Compound	Space group	Method	Interband ε2 (3 eV)
AlGeAu₂	P4̄m2	ML-r²SCAN	12.8